Estimated by a model fitted to DFT

formula; theory; remark; W_sep [J/m2]
CuAu (001) (P4/mmm)/LaSn3 (100) (Pm-3m) interface; ML-r²SCAN+rVV10; -; 2.42
TbMg (100) (Pm-3m)/CaTiO3 (001) (Pnma) interface; ML-r²SCAN+rVV10; this method failed a lab check: work of separation; 2.16
Ni3Ge (100) (Pm-3m)/LaNi2 (110) (Fd-3m) interface; ML-r²SCAN+rVV10; -; 3.89
Co (111) (Fm-3m)/FeNi3 (111) (Pm-3m) interface; ML-r²SCAN+rVV10; -; 5.23
Sc2C (0001) (P-3m1)/SrHfO3 (010) (Pnma) interface; ML-r²SCAN+rVV10; this method failed a lab check: work of separation; 1.68
Pbam Ca2SnO4(010) on P42/ncm AuI(001); ML-r²SCAN+rVV10; -; 0.38
ScRh3 (111) (Pm-3m)/KBr (100) (Fm-3m) interface; ML-r²SCAN+rVV10; this method failed a lab check: work of separation; 0.61
FePt (101) (P4/mmm)/Zr5Ge3 (0001) (P6_3/mcm) interface; ML-r²SCAN+rVV10; -; 3.28
TaN (11-20) (P-62m)/Zr2Si (001) (I4/mcm) interface; ML-r²SCAN+rVV10; -; 4.52
TiSe (10-10) (P6_3/mmc)/TaSb2 (20-1) (C2/m) interface; ML-r²SCAN+rVV10; -; 0.7
Te2O5 (100) (P2_1)/K2O (111) (Fm-3m) interface; ML-r²SCAN+rVV10; -; 0.98
Ir3Ge7 (110) (Im-3m)/Pt (110) (Fm-3m) interface; ML-r²SCAN+rVV10; -; 3.73
I4/mcm Zr2Si(211) on Pm-3m Ti3AlC(100); ML-r²SCAN+rVV10; -; 3.29
CrB (111) (Cmcm)/In (101) (I4/mmm) interface; ML-r²SCAN+rVV10; -; 1.98
Au (111) in contact with SnO (001); ML-r²SCAN+rVV10; this method failed a lab check: a work of adhesion's change between two substrates; 1.07
LuN (100) (Fm-3m)/GaSe (0001) (P-6m2) interface; ML-r²SCAN+rVV10; -; 0.62